Values estimated by a neural network for known or invented materials

[ML-r2SCAN+rVV10 shifted to the HSE06 gap] actinium trifluoride (AcF₃) in #2: refractive index at 589 nm = 1.59
[ML-r2SCAN shifted to the HSE06 gap] La₂Ag₂SeSO₂ in #15: refractive index at 589 nm = 2.74
[ML-r2SCAN shifted to the HSE06 gap] SrYHo₂Ag₂AuSe₇ in #2: refractive index at 589 nm = 3.02
[ML-r2SCAN+rVV10 shifted to the HSE06 gap] CaNTe in #14: refractive index at 589 nm = 2.58
[ML-r2SCAN shifted to the HSE06 gap] BaHfWO6 in Pc: refractive index at 589 nm = 2.11
[ML-r2SCAN shifted to the HSE06 gap] Rb₃AsS₃ in #198: refractive index at 589 nm = 2.00
[ML-r2SCAN+rVV10 shifted to the HSE06 gap] Ag₃Pb₂Cl₇ in #8: refractive index at 589 nm = 2.14
[ML-r2SCAN+rVV10 shifted to the HSE06 gap] Ho(OH)₂F in #11: refractive index at 589 nm = 1.70